ML-r²SCAN with HSE06 band edges predicts that Sn substituting for Bi (SnBi) in AgBiSe2 (R-3m) (remark: further charges may be stable) has a transition level above valence band (0/-1) of 0.2 eV.